Formula & Method & ΔG$_{seg}$ (bulk → GB) [eV] \\
\hline
Zn in Rh at 500 K & ML-r2SCAN & -0.2 \\
nickel containing dissolved fluorine at 650 kelvin & ML-r2SCAN & -1.4 \\